Surrogate-model predictions

Formula, System, Method, Defect-pair binding energy for Si_Al(+1) + C_i(+1) → Si_Al–C_i(+2) [eV]
α-Al2O3, Si on Al's site next to interstitial C, ML-predicted HSE06, -0.07